Estimates, from a fitted model

# ML-estimated Debye temperature [kelvins]; ML-estimated thermal conductivity k [W/(m K)]; ML-estimated Young's modulus [GPa]; ML-estimated volume per atom [Å³]
Ge₂IrLaV₄ 350, 3.29, 175, 16.7
P₂PrTi₂ 410, 13.8, 178, 18.3
CuIr₂Te₃.₈₄S₀.₁₆ 160, 3.16, 65, 23
CdY₃ 230, 10.5, 69, 29
PTi₃ 410, 5.01, 199, 15.3
CsCuSb 170, 1.61, 35.4, 34
P₀.₈₇Pb₀.₁₃Bi₄Te₇ 150, 0.87, 46.7, 32
Ag₂Cl₄Hg (I4̄) 100, 0.327, 13.5, 25